# Estimates from a network trained on simulations for materials that may not exist (not simulated directly)

We ran ML-r2SCAN on amorphous CoWB alloy (atomic ratio Co:W:B = 61:14:25) (remark: a learned potential made the glass) and found that its ρ is 10.60 g/cc.
When BaYAg2Lu2 in P-3m1 is calculated with ML-r2SCAN, the heat of formation is -0.16 eV/atom.
We ran ML-r2SCAN on a-AgGeS (atomic ratio Ag:Ge:S = 26:29:45) (remark: a learned potential made the glass) and found that its εs is 17.1.
When a-GeAsS (atomic ratio Ge:As:S = 39:18:43) is calculated with ML-r2SCAN (remark: a learned potential made the glass), the εs is 14.2.
We ran ML-HSE06 on Zn5Tc2N8 in P-4 and found that its estimated band gap Eg is 1.61 eV.
We ran ML-r2SCAN on CsPSeS2 in Immm, #71 and found that its electronic dielectric permittivity εel (r2SCAN meta-GGA) is 3.86.
We ran ML-r²SCAN with HSE06's shift on a-GeAsSbSe (atomic ratio Ge:As:Sb:Se = 9:11:31:49) (remark: a learned potential made the glass; this method failed a lab check) and found that its estimated Tauc gap is 1.07 eV.
When amorphous Ga73S27 is calculated with ML-r2SCAN (remark: a learned potential made the glass), the εs is 18.4.
We ran ML-HSE06 + SOC on the In0.8125Ga0.1875As/In0.4375Al0.5625As0.5P0.5 interface, coherently strained to (001)-oriented In0.25Ga0.75As (remark: this method failed a lab check) and found that its conduction band discontinuity ΔEc (positive if higher in In0.4375Al0.5625As0.5P0.5) is 0.87 eV.
We ran ML-r2SCAN on Zr2WO(11-20) surface in R-3m, #166 and found that its workfunction is 3.54 eV.
When Sr3Ga2O6(20-1) surface in C2/c, #15 is calculated with ML-r2SCAN, the surface energy per unit area is 0.85 J m-2.
When a film of Os (0001) on Li2O (111) is calculated with ML-r²SCAN+rVV10 with HSE06 band edges, the n-type barrier height is 5.40 eV.
We ran ML-r²SCAN on a learned potential's paths on vanadium vacancy (Va_V) diffusion in divanadium carbide in P-3m1, #164 (path: the easiest) and found that its diffusion energy barrier is 2.22 eV.
When the RbLuSe2 (0001)/cubic C (100) interface, lattice match 2 is calculated with ML-r²SCAN+rVV10 (remark: this method failed a lab check), the ideal work of separation is 0.44 J m-2.
When Al6PtMn in I4/mmm is calculated with ML-r2SCAN, the heat of formation is -0.32 eV/atom.
We ran ML-r2SCAN on Hf3MgAl27Zn9 in I4/mmm, #139 and found that its bulk elastic modulus is 94 GPa.
We ran ML-HSE06 on Zr4CuGeAsS7 in Immm and found that its estimated band gap Eg is 0.00 eV.
When double-layer Sc2I5 is calculated with ML-r²SCAN+rVV10 (remark: this method failed a lab check), the W_sep is 0.202 J m-2.
When amorphous CoZr alloy (atomic ratio Co:Zr = 74:26) is calculated with ML-r2SCAN (remark: a learned potential made the glass), the ρ is 8.17 g/cc.
When Nb2H(111) surface in C222, #21 is calculated with ML-r2SCAN, the surface energy per unit area is 2.07 J m-2.
We ran ML-r2SCAN on CuCo4GaSe8 in F-43m, #216 (T/K = 300) and found that its monoisotopic lattice thermal conductivity is 12.9 W/(m K).
We ran ML-r2SCAN on AgCdBi in F-43m and found that its heat of formation is 0.05 eV/atom.
When KYGe2Br8 in P-1, #2 is calculated with ML-r²SCAN and r²SCAN+rVV10, the static dielectric constant ε0 is 11.5.
When PbCu4Au3B12 in Im-3, #204 is calculated with ML-r2SCAN, the estimated band gap Eg is 0.00 eV.
We ran ML-r²SCAN+rVV10 on C22H36N4Ga12 in Ibca and found that its estimated band gap Eg is 3.23 eV.
We ran ML-r²SCAN+rVV10 on Nb2Ni3Se8(311) surface in Pbam, #55 and found that its ionisation energy is 5.36 eV.
We ran ML-r²SCAN+rVV10 on monolayer PtTe2 on In(001) and found that its energy per unit area to separate the interface into unrelaxed slabs is 0.52 J m-2.
We ran ML-r²SCAN+rVV10 on double-layer LuSBr (remark: this method failed a lab check) and found that its W_sep is 0.220 J m-2.
We ran ML-HSE06 on Hf3PN6 in Cmc2_1, #36 and found that its estimated band gap Eg is 0.00 eV.
We ran ML-r2SCAN on Sr2In3Ga2 in C2/m and found that its ωp is 4.28 eV.
We ran ML-r²SCAN+rVV10 on a film of K (110) on K-ended KMgF3 (001) (remark: this method failed a lab check) and found that its ideal work of separation is 0.19 J m-2.
When the (010) surface of MnCoGe2 in P21 is calculated with ML-r2SCAN, the workfunction is 4.61 eV.